Estimated by a model fitted to DFT

ML-HSE06 gives a nearest-neighbor pair of a Fe atom at an interstitial site and Sb substituting for Si in silicon a neutral complex dissociation energy of 0 eV.

ML-predicted HSE06 predicts that a complex of a beryllium atom occupying a germanium site and a chromium interstitial in SiGe, ordered as zinc blende (the real alloy is random) has a pair binding energy for a Fermi level at the conduction band's bottom of 0.75 eV.

ML-predicted HSE06 gives aluminum substituting for silicon paired with selenium replacing an oxygen atom in sinoite (Si2N2O) a stabilization energy of the pair in Al_Si(0) + Se_O(+1) → Al_Si–Se_O(+1) of 1.87 eV.

ML-HSE06 gives La substituting for Ge next to a Cu interstitial in α-quartz GeO2 in P3121 a binding energy at E_F = the conduction band's bottom of 0.13 eV.

estimated HSE06 predicts that the nearest-neighbour configuration of an interstitial H atom and Fe at a site normally held by Ti in anatase TiO2 in I41/amd has a binding energy (positive if they attract) (Fe_Ti(0) + H_i(+1) → Fe_Ti–H_i(+1)) of 0.15 eV.

ML-estimated HSE06 gives substitutional Be on the La site and the In_Al substitutional defect side by side in rhombohedral LaAlO3 a binding energy of the neutral pair of 0.44 eV.

estimated HSE06 gives a complex of Au substituting for Si and O at a site normally held by C at nearest-neighbour separation in 4H-SiC a fixed-charge binding energy for Au_Si(-1) + O_C(+2) → Au_Si–O_C(+1) of 2.44 eV.

surrogate HSE06 predicts that the nearest-neighbour configuration of Mn on the Ga sublattice and one Cu atom in an interstitial position in monoclinic Ga2O3 has a binding energy (positive if they attract) (Fermi level at the conduction band's bottom) of 0.71 eV.

ML-estimated HSE06 gives the Nb-on-Ga substitution immediately neighbouring the Be_Ga substitutional defect in wurtzite GaN in P63mc a binding energy (positive if they attract) (Be_Ga(-1) + Nb_Ga(+2) → Be_Ga–Nb_Ga(+1)) of 1.11 eV.

estimated HSE06 predicts that the first-neighbour pair formed by the Ti-on-Si substitution and Na occupying one Si site in β-Si3N4 in P63/m has a complex binding energy, Na_Si(-1) + Ti_Si(0) → Na_Si–Ti_Si(-1) of 0.64 eV.

ML-HSE06 gives Al on W's site next to Ba on W's site in 2H-WSe2 a binding energy, neutral complex from neutral partners of 1.66 eV.

estimated HSE06 gives K on the Al site beside a Fe atom occupying an Al site in wurtzite AlN an association energy for Fe_Al(+1) + K_Al(+1) → Fe_Al–K_Al(+2) of 0.35 eV.

ML-estimated HSE06 gives the nearest-neighbour configuration of La at a site normally held by Al and O substituting for Al in sapphire (Al2O3) a binding energy (positive if they attract) (between neutral defects) of 1.35 eV.

surrogate HSE06 gives the nearest-neighbour configuration of the Li-on-Cu substitution and the Na_i defect in cuprite Cu2O a binding energy (positive if they attract) (Li_Cu(0) + Na_i(+1) → Li_Cu–Na_i(+1)) of 0.11 eV.

ML-predicted HSE06 gives a single F interstitial and Se on the C sublattice on neighbouring sites in diamond a binding energy with the Fermi level at the conduction band's bottom of 0.51 eV.

ML-HSE06 predicts that the Mo-on-B substitution with one Ag atom in place of a host B atom as its nearest neighbour in cubic BN has a defect-pair binding energy for Ag_B(-2) + Mo_B(0) → Ag_B–Mo_B(-2) of 0.71 eV.

ML-estimated HSE06 predicts that a complex of substitutional germanium on the gallium sublattice and interstitial lithium in zinc-blende GaAs has a binding energy (Fermi level at mid-gap) of -0.36 eV.

ML-estimated HSE06 gives a C_O substitution paired with a beryllium interstitial in bixbyite In2O3 in Ia-3 a binding energy of the pair in charge state +2 of 0.55 eV.

ML-estimated HSE06 gives a complex of lutetium at a zirconium site and a V_Zr vacancy in zircon (ZrSiO4) a charge-neutral pair binding energy of 1.2 eV.

ML-predicted HSE06 gives the Ge_Ti-La_Sr pair in tetragonal SrTiO3 in I4/mcm an equilibrium binding energy at the conduction band's bottom of -0.16 eV.

ML-estimated HSE06 gives the nearest-neighbour configuration of a single Ba atom replacing Ge and the Ga-on-Ge substitution in alpha-Ge a pair binding energy for a Fermi level at the conduction band's bottom of 0.21 eV.

ML-predicted HSE06 predicts that Ba on Ga's site next to Fe on In's site in CuAu-I ordered InGaAs2 in P-4m2 (an ordered alloy) has a binding energy in the neutral charge state of 0.49 eV.

surrogate HSE06 gives a nearest-neighbor pair of a sodium interstitial and tantalum in place of one tungsten atom in 2H-WS2 in P63/mmc a binding energy (positive if they attract) (between neutral defects) of 1.96 eV.

surrogate HSE06 predicts that the B_In-In_P pair in zinc-blende InP has a defect-pair binding energy for B_In(0) + In_P(-1) → B_In–In_P(-1) of 0.88 eV.